Estimates for ideal, clean interfaces

[surrogate r²SCAN+rVV10] Im-3m Na(110) on I4/mmm WSi2(110): work of separation per unit area = 1.45 J/m2
[surrogate r²SCAN+rVV10] P63/mcm Nb5N6(0001) on P-3m1 Mg3Sb2(0001) (remark: this method failed a lab check: work of separation): work of separation per unit area = 2.03 J/m2
[surrogate r²SCAN+rVV10] α-Pt2Si (101)/orthorhombic FeSe2 (010) (remark: this method failed a lab check: work of separation): work of separation per unit area = 1.42 J/m2
[surrogate r²SCAN+rVV10] fcc Al (111)/cubic SrO (100) (remark: this method failed a lab check: work of separation): work of separation per unit area = 1.04 J/m2
[surrogate r²SCAN+rVV10] Au (001)/BaO-terminated BaTiO3 (001) (cubic perovskite type) interface (remark: this method failed a lab check: a work of adhesion's change between two substrates): interface separation energy = 0.76 J/m2
[surrogate r²SCAN+rVV10] tetragonal Ta2B (001)/tetragonal Sn (110): work of separation per unit area = 2.75 J/m2
[surrogate r²SCAN+rVV10] WC-type MoP (0001)/tetragonal CoGa3 (111): work of separation per unit area = 4.2 J/m2
[surrogate r²SCAN+rVV10] cubic CdTe (110)/monoclinic V2O5 (001): work of separation per unit area = 0.43 J/m2
[surrogate r²SCAN+rVV10] trigonal ZrTe2 (0001)/cubic CoAl (111): work of separation per unit area = 2.39 J/m2
[surrogate r²SCAN+rVV10] Pnma Nb2C(100) on P4/mbm Hf3Ge2(111): work of separation per unit area = 4.1 J/m2
[surrogate r²SCAN+rVV10] P63/mmc Dy(10-10) on Pnma Cs2S(100) (remark: this method failed a lab check: work of separation): work of separation per unit area = 0.69 J/m2
[surrogate r²SCAN+rVV10] cubic NiAl (110)/hexagonal CdSe (0001)A (remark: this method failed a lab check: work of separation): work of separation per unit area = 1.06 J/m2
[surrogate r²SCAN+rVV10] orthorhombic YSi (010)/AlB2-type YSi2 (10-11): work of separation per unit area = 1.82 J/m2
[surrogate r²SCAN+rVV10] I4/mcm Ta5Si3(110) on P-31m CaSb2O6(10-11) (remark: this method failed a lab check: work of separation): work of separation per unit area = 3.53 J/m2
[surrogate r²SCAN+rVV10] orthorhombic Si2N2O (100)/hexagonal BeO (0001)A: work of separation per unit area = 4.53 J/m2
[surrogate r²SCAN+rVV10] cubic ScPt (110)/cubic LiBr (110) (remark: this method failed a lab check: work of separation): work of separation per unit area = 0.58 J/m2
[surrogate r²SCAN+rVV10] Li (110)/Zr-terminated SrZrO3 (010) (orthorhombic perovskite type) interface (remark: this method failed a lab check: a work of adhesion's change between two substrates): interface separation energy = 1.07 J/m2
[surrogate r²SCAN+rVV10] orthorhombic Y3Ge5 (011)/rhombohedral Ni3S2 (10-11): work of separation per unit area = 1.65 J/m2
[surrogate r²SCAN+rVV10] tetragonal Fe2B (101)/hexagonal LaZn5 (10-10): work of separation per unit area = 3.05 J/m2
[surrogate r²SCAN+rVV10] monoclinic BaTi2O5 (001)/tetragonal Bi2O2Se (103): work of separation per unit area = 0.52 J/m2
[surrogate r²SCAN+rVV10] hexagonal MoS2 (0001)/zinc-blende AlSb (111)B: work of separation per unit area = 0.26 J/m2
[surrogate r²SCAN+rVV10] β′-TaRu (110)/tetragonal Y2Ge2O7 (100) (remark: this method failed a lab check: work of separation): work of separation per unit area = 2.48 J/m2
[surrogate r²SCAN+rVV10] Cmcm SrSn(001) on Fm-3m PmPo(100): work of separation per unit area = 0.87 J/m2
[surrogate r²SCAN+rVV10] tetragonal SnO (001)/orthorhombic Rb2S3 (010): work of separation per unit area = 0.27 J/m2
[surrogate r²SCAN+rVV10] trigonal La2O3 (0001)/trigonal CaMg2Bi2 (0001): work of separation per unit area = 1.2 J/m2
[surrogate r²SCAN+rVV10] hexagonal WB2 (0001)/orthorhombic Pd7Se4 (110): work of separation per unit area = 4.12 J/m2
[surrogate r²SCAN+rVV10] orthorhombic Cr3C2 (100)/tetragonal Cu2CdSiTe4 (103) (remark: this method failed a lab check: work of separation): work of separation per unit area = 2.2 J/m2
[surrogate r²SCAN+rVV10] orthorhombic MoP2 (111)/tetragonal MnPd (110): work of separation per unit area = 2.7 J/m2
[surrogate r²SCAN+rVV10] cubic SrMg (110)/orthorhombic GdAlO3 (001) (remark: this method failed a lab check: work of separation): work of separation per unit area = 1.02 J/m2
[surrogate r²SCAN+rVV10] Pm-3m HoRh(111) on R32 Ni3S2(10-11): work of separation per unit area = 2.53 J/m2
[surrogate r²SCAN+rVV10] P-6m2 LiPd(0001) on P63/mmc Mg(0001): work of separation per unit area = 2.61 J/m2
[surrogate r²SCAN+rVV10] V (110)/WB (112) (α-MoB type) interface (remark: this method has passed no lab check, and failed one on pairs that react): interface separation energy = 5.48 J/m2